We used a machine-learned model to estimate what the named method would give for every value below; these are not calculations or measurements. Some random noise has been added.

The predicted binding energy (positive if bound) for neutral defects for a substitutional Zn impurity at the Si site adjacent to S at an interstitial site in zinc blende Si₀.₅Ge₀.₅ (F-43m, compositionally ordered alloy), using ML-hybrid DFT (HSE06), is 1.16 eV.
The ML-hybrid DFT (HSE06) data give the binding energy of the complex for neutral defects (positive = bound) for a Pt–N defect pair (Pt_i–N_i) in zinc-blende Si0.5Ge0.5 (an ordered alloy) as about 2.2 eV.
What does ML-hybrid DFT (HSE06) give for the pairing energy (energy cost of separating the pair) for neutral defects of W incorporated on the Ge sublattice adjacent to Co incorporated on the Si sublattice in zinc-blende SiGe (alloy in an ordered configuration)? 1.2 eV.
Note on H on Si's site next to Zr on Si's site in diamond cubic Si (Fd-3m): binding energy E_b for neutral defects (positive if bound) with ML-hybrid DFT (HSE06) is 2.6 eV.
Based on ML-hybrid DFT (HSE06), the E_b (neutral defects, energy released on pairing) for a complex of tungsten in an interstitial position and lithium in an interstitial position in diamond-cubic germanium is estimated at 1.16 eV.
For a vacant site bordered by four Sn in substitutional positions in diamond cubic Si with cobalt at an interstitial site attached, the interstitial trapping energy (energy before capture minus energy after, neutral charge states throughout) expected from ML-hybrid DFT (HSE06) is 1.6 eV.
The ML-hybrid DFT (HSE06) value of the cluster binding energy (isolated neutral vacancy and dopants minus the neutral cluster) for a vacancy decorated with one Te and three As on adjacent substitutional sites in diamond cubic elemental silicon (No. 227) is 7.91 eV.
The ML-hybrid DFT (HSE06) prediction for the binding energy (positive if they attract) (between neutral defects) of an interstitial Sc atom next to a vanadium-for-Si substitution in zinc-blende Si0.5Ge0.5 (ordered alloy phase) is 1.4 eV.
The ML-hybrid DFT (HSE06) value of the pairing energy for neutral defects (positive means attraction) for Bi(Ge)-O(i) in zinc blende Si0.5Ge0.5 (atomically ordered alloy) is 0.2 eV.
The ML-hybrid DFT (HSE06) functional places the cumulative binding energy for the vacancy-centred BeZn3V cluster in Ge (remark: all defects neutral) at 3.24 eV.
For an As–Co defect pair (As_Ge–Coᵢ) in α-Ge, the ML-hybrid DFT (HSE06) complex binding energy (isolated defects minus complex) for neutral pair from neutral constituents is 0.2 eV.
When a complex of a vanadium interstitial defect and a vanadium interstitial defect in diamond-cubic Ge is treated with ML-hybrid DFT (HSE06), the binding energy (positive if they attract) (between neutral defects) is about 2.06 eV.
